{"formula": "Mg2La on a Ga2AsP(001) substrate", "xc": "ML-r2SCAN with HSE06 band edges", "remark": "this method failed a lab check", "φ_Bn [eV]": 0.76}
{"formula": "Pt3In on an aluminum nitride (0001) substrate", "xc": "ML-r2SCAN with HSE06 band edges", "remark": "this method failed a lab check", "φ_Bn [eV]": 3.18}